Crystal, Symmetry, Functional, Remark, Result
ZrTa2Nb, P4/mmm, ML-r2SCAN, -, predicted E_gap 0.00 eV
CoSi(110)/LiBr(100) interface, -, ML-r2SCAN+rVV10 with HSE06 band edges, this method failed a lab check, electron Schottky barrier 3.39 eV